Surrogate-model predictions

With ML-HSE06 hybrid DFT, we obtain for Al on Hf's site next to P on Hf's site in HfO2 (Pca21) an Eb for Fermi level at the host's own trapped hole's level (positive = bound) of 0.72 eV. With ML-HSE06 hybrid DFT, we obtain for a Zr dopant on a C site adjacent to a Sc dopant on a Si site (Zr_C–Sc_Si) in 4H-SiC an Eb for EF = Ev + Eg/2 (positive = bound) of 0.82 eV. Calculations on an interstitial Li atom adjacent to S at a substitutional site (Liᵢ–S_C) in cubic diamond (C) with surrogate HSE06 hybrid DFT yield an Eb for (S_C-Liᵢ)⁺ formed from S_C⁰ + Liᵢ⁺ (positive = bound) of 1.78 eV. With ML-predicted HSE06 hybrid DFT, we obtain for Br on O's site next to Cl on O's site in wurtzite ZnO (P63mc) an Eb for (Br_O-Cl_O)²⁺ formed from Br_O⁺ + Cl_O⁺ (positive = bound) of -0.46 eV. Calculations on a Lu dopant on a Ca site adjacent to a Ga dopant on a Ca site (Lu_Ca–Ga_Ca) in fluorite CaF₂ with ML-HSE06 hybrid DFT yield an Eb for EF = Ev + Eg/2 (positive = bound) of -0.2 eV. With estimated HSE06 hybrid DFT, we obtain for S on Si's site next to interstitial Co in diamond cubic Si (Fd-3m) an Eb for neutral pair from neutral constituents (positive = bound) of 0.98 eV. Calculations on an interstitial H atom adjacent to an As dopant on an O site (Hᵢ–As_O) in beta-Ga₂O₃ with surrogate HSE06 hybrid DFT yield an Eb for (As_O-Hᵢ)⁴⁺ formed from As_O³⁺ + Hᵢ⁺ (positive = bound) of -0.79 eV. With ML-estimated HSE06 hybrid DFT, we obtain for a Ga dopant on a Hf site adjacent to an As dopant on a Zr site (Ga_Hf–As_Zr) in ZrHfO₄ (#7) (an ordered alloy) an Eb for (As_Zr-Ga_Hf)²⁺ formed from As_Zr⁺ + Ga_Hf⁺ (positive = bound) of 0.38 eV. With ML-HSE06 hybrid DFT, we obtain for a Ba dopant on a Ga site adjacent to an Ag dopant on a Ga site (Ba_Ga–Ag_Ga) in wurtzite GaN an Eb for (Ag_Ga-Ba_Ga)⁻ formed from Ag_Ga⁻ + Ba_Ga⁰ (positive = bound) of 0.59 eV. Calculations on a native O interstitial adjacent to the Al vacancy (Oᵢ–V_Al) in sapphire (Al₂O₃) with estimated HSE06 hybrid DFT yield an Eb for (V_Al-Oᵢ)³⁻ formed from V_Al³⁻ + Oᵢ⁰ (positive = bound) of 0.81 eV. With surrogate HSE06 hybrid DFT, we obtain for C on O's site next to Te on O's site in alpha-quartz SiO2 (P3221) an Eb for (C_O-Te_O)⁺ formed from C_O⁰ + Te_O⁺ (positive = bound) of 2.78 eV.